Q: What does ML-r2SCAN meta-GGA give for rhombohedral Hf-Zr-Zn compound HfZrZn17 [No. 148]?
A: The plasma frequency ωp is 3.88 eV.

Task: estimate the ML-r2SCAN meta-GGA result for orthorhombic Sr-Ni-Ga compound Sr2Ni16Ga [No. 38].
Answer: plasma frequency ωp 3.13 eV

Task: estimate the ML-r2SCAN meta-GGA result for trigonal hafnium titanium phosphide (Hf2Ti3P2) [No. 150].
Answer: plasma frequency ωp 1.92 eV

Task: estimate the ML-r2SCAN meta-GGA result for tetragonal barium platinum gallium germanide (Ba2Pt4GaGe3) [No. 115].
Answer: plasma frequency ωp 4.29 eV

Q: What does ML-r2SCAN meta-GGA give for cubic sodium palladium phosphide (Na2Pd6P) [No. 225]?
A: The plasma frequency ωp is 3.73 eV.

Q: What does ML-r2SCAN meta-GGA give for orthorhombic Ti-Ir-Ga compound TiIrGa2 [No. 63]?
A: The plasma frequency ωp is 3.80 eV.

Task: estimate the ML-r2SCAN meta-GGA result for CaNi2In9 [P6/mmm].
Answer: plasma frequency ωp 4.53 eV

Task: estimate the ML-r2SCAN meta-GGA result for tetragonal erbium copper carbide (ErCu2C2) [No. 139].
Answer: plasma frequency ωp 5.02 eV

Task: estimate the ML-r2SCAN meta-GGA result for orthorhombic Nb-W-Ba compound Nb14WBa [No. 65].
Answer: plasma frequency ωp 4.80 eV

Task: estimate the ML-r2SCAN meta-GGA result for monoclinic Sr2Si4GeBi6Ir2 [No. 12].
Answer: plasma frequency ωp 2.90 eV

Task: estimate the ML-r2SCAN meta-GGA result for Mg3RuRh2Ga3 [P-62m].
Answer: plasma frequency ωp 4.22 eV

Task: estimate the ML-r2SCAN meta-GGA result for trigonal hafnium lead carbide (Hf4Pb2C3) [No. 164].
Answer: plasma frequency ωp 4.27 eV

Task: estimate the ML-r2SCAN meta-GGA result for monoclinic Hf-Mn-Zn compound HfMnZn11 [No. 12].
Answer: plasma frequency ωp 3.12 eV

Q: What does ML-r2SCAN meta-GGA give for monoclinic Ca-Rh-Zn compound CaRhZn11 [No. 12]?
A: The plasma frequency ωp is 4.85 eV.

Task: estimate the ML-r²SCAN, from the Fermi surface result for tetragonal Hf-Ti-Al compound HfTi2Al4 [No. 139].
Answer: directionally averaged Drude plasma energy 3.23 eV

Q: What does ML-r2SCAN meta-GGA give for tetragonal Pt-Cu-Zn compound Pt5Cu4Zn [No. 123]?
A: The plasma frequency ωp is 6.52 eV.

Task: estimate the ML-r2SCAN meta-GGA result for cubic Pd-Pt-Ag-Sn compound PdPtAgSn [No. 216].
Answer: plasma frequency ωp 7.48 eV

Task: estimate the ML-r2SCAN meta-GGA result for orthorhombic rhodium lithium americium selenide (RhLiAmSe3) [No. 63].
Answer: plasma frequency ωp 1.74 eV

Q: What does ML-r²SCAN, from the Fermi surface give for HfV6Sn4 [R-3m]?
A: The directionally averaged Drude plasma energy is 2.02 eV.

Q: What does ML-r2SCAN meta-GGA give for monoclinic Pu2HfMgZr2Pd3Rh3 [No. 12]?
A: The plasma frequency ωp is 2.10 eV.

Q: What does ML-r2SCAN meta-GGA give for monoclinic Zn-Al compound Zn3Al7 [No. 12]?
A: The plasma frequency ωp is 9.91 eV.

Task: estimate the ML-r²SCAN, from the Fermi surface result for hexagonal rhodium nitride (RhN) [No. 186].
Answer: directionally averaged Drude plasma energy 4.45 eV

Q: What does ML-r2SCAN meta-GGA give for orthorhombic Nb-Cu-Ga compound Nb2Cu2Ga3 [No. 63]?
A: The plasma frequency ωp is 2.94 eV.

Q: What does ML-r2SCAN meta-GGA give for tetragonal Sr-Pt-Cu-Sn compound Sr2Pt3CuSn4 [No. 115]?
A: The plasma frequency ωp is 4.80 eV.

Task: estimate the ML-r2SCAN meta-GGA result for NbAlCrInCo3 [C2/m].
Answer: plasma frequency ωp 1.66 eV

Q: What does ML-r2SCAN meta-GGA give for rhombohedral zirconium titanium cobalt silicide (Zr2Ti4Co9Si12) [No. 160]?
A: The plasma frequency ωp is 1.60 eV.

Q: What does ML-r2SCAN meta-GGA give for orthorhombic La-Pt-Pd compound LaPtPd [No. 62]?
A: The plasma frequency ωp is 3.15 eV.

Q: What does ML-r2SCAN meta-GGA give for orthorhombic La-Mg-Rh-Cu compound La2Mg4RhCu [No. 38]?
A: The plasma frequency ωp is 3.01 eV.

Q: What does ML-r2SCAN meta-GGA give for tetragonal barium iron phosphide (BaFeP) [No. 109]?
A: The plasma frequency ωp is 1.20 eV.

Task: estimate the ML-r2SCAN meta-GGA result for Ba2SrEuMn10Se4 [P4/nmm].
Answer: plasma frequency ωp 1.28 eV

Task: estimate the ML-r2SCAN meta-GGA result for V2Au2Ga [Cmmm].
Answer: plasma frequency ωp 3.49 eV

Q: What does ML-r2SCAN meta-GGA give for tetragonal Mg-Co-Ga compound Mg2CoGa8 [No. 123]?
A: The plasma frequency ωp is 6.23 eV.